Sc<sub>2</sub>CoZn<sub>16</sub> (space group R3m) was studied in ML-r²SCAN, where its intraband plasma frequency equals 3.05 eV. Within ML-r²SCAN, Y<sub>3</sub>HoMn<sub>6</sub>Sn<sub>10</sub>Pd<sub>4</sub> (space group Pm) is found to have an intraband plasma frequency of 2.55 eV. Au<sub>6</sub>PtAg<sub>5</sub> (space group Immm) was studied in ML-r²SCAN, where its intraband plasma frequency equals 6.85 eV. Within ML-r²SCAN, Hf2TaGe2 (space group C2/m) is found to have an intraband plasma frequency of 2.98 eV. Within ML-r²SCAN, FeRh<sub>6</sub>Al<sub>5</sub> (space group Cmmm) is found to have an intraband plasma frequency of 3.25 eV. Ca<sub>2</sub>GaAu<sub>4</sub>La (space group R-3m) was studied in ML-r²SCAN, where its intraband plasma frequency equals 4.01 eV. Ni<sub>9</sub>ZnAs<sub>2</sub> (space group I4/mmm) was studied in ML-r²SCAN, where its intraband plasma frequency equals 2.71 eV. Within ML-r²SCAN, Y<sub>3</sub>Ag<sub>2</sub>In (space group P-3m1) is found to have an intraband plasma frequency of 3.22 eV. Within ML-r²SCAN, VFe<sub>2</sub>Cd (space group P4/mmm) is found to have an intraband plasma frequency of 3.50 eV. Within ML-r2SCAN, from the Fermi surface, Ag5Al6O12 (space group P-62m) is found to have an average plasma frequency of 1.40 eV. YCo<sub>2</sub>B<sub>4</sub>O<sub>2</sub> (space group P2/m) was studied in ML-r²SCAN, where its intraband plasma frequency equals 2.39 eV. InGaGe<sub>2</sub>Te (space group P6/mmm) was studied in ML-r2SCAN+rVV10, where its intraband plasma frequency equals 1.82 eV.